{"compound": "CdGa₂SeS₃", "space_group": "P1", "method": "ML-HSE", "estimated energy gap [eV]": 2.97}
{"compound": "CeCdI6", "space_group": "P-31m", "method": "ML-HSE", "estimated energy gap [eV]": 1.56}